Estimates, from a fitted model

For each compound: ML-estimated low-frequency dielectric constant; ML-estimated Debye temperature [kelvin]; ML-estimated band gap [electronvolts]
Ce0.85La0.15O2 | 23 440 3.16
MgSnMo2O8 | 10 380 2.84
NH4SIO6 | 5.4 220 3.75
Y2CuIr2S2O14 | 9 350 1.78
Sr0.89La0.11TiO3 | 330 520 3.28
Cd2HgTe3 | 13 150 0.67
Li4SiO4 | 6.8 760 7.67
NiTiF6 | 6.7 400 3.96
RbTi0.48W1.52O6 | 26 320 3.31
CsLaTa2O7 | 53 330 3.84
GaO | 7.8 370 3.39
KCaPO4 | 9 480 7.66
BaKF3 | 8 280 10.03
Si3Bi2O9 | 9 390 4.75
Pb0.62Sn0.38Te (Fm-3m) | 450 180 0.11
PdBrCl | 6.3 140 1.83